Estimates for ideal, clean interfaces

compound	method	remark	work of separation [J/m²]
beryllium(0001) bonded to Ti-terminated titanium tin carbide (0001)	ML-estimated r²SCAN+rVV10	this method has passed no lab check, and failed one on pairs that react	4.22
palladium disulfide (001)/gallium phosphide (100)	ML-estimated r²SCAN+rVV10	-	0.48